Estimated by a model fitted to DFT

ML-HSE06 predicts that interstitial Na next to interstitial vanadium (V, which isn't a vacancy) in monoclinic HfO2 (P21/c) has an Eb (positive = bound) for neutral pair from neutral constituents of 1.14 eV. ML-predicted HSE06 gives the copper–gallium complex (Cu(Si)–Ga(Si)) in 4H-SiC an Eb (positive = bound) for Cu(Si)⁰ + Ga(Si)⁻ ⇌ (Cu(Si)–Ga(Si))⁻ of 0.04 eV. estimated HSE06 gives the lutetium–tin complex (Lu(Al)–Sn(Al)) in α-Al2O3 an Eb (positive = bound) for Lu(Al)⁰ + Sn(Al)⁺ ⇌ (Lu(Al)–Sn(Al))⁺ of 0.09 eV. ML-HSE06 gives Mg on Zr's site next to Re on Hf's site in HfZrO4 (Pc) (an ordered alloy) (remark: shallow levels aren't counted) an E(+/3+) - E_VBM of 0.65 eV.